Mg3Ag4In(101) surface (Ibam, no. 72); ML-BEEF-vdW, on RPBE's structures; adsorption energy of CO by BEEF-vdW: -0.3 eV
Ba3Bi2Se6 (C2/m), neutral Se vacancy, Se-rich; ML-r²SCAN+rVV10; formation energy: 2.1 eV
amorphous Si49Nb36Ti15 oxide; ML-r²SCAN with HSE06's shift (remark: a learned potential made the glass; this method failed a lab check); predicted Tauc gap: 4.5 eV
Ag3CuGa20Te32 (I-42m, no. 121); ML-DD-r²SCANH with spin-orbit coupling; predicted band gap: 1.0 eV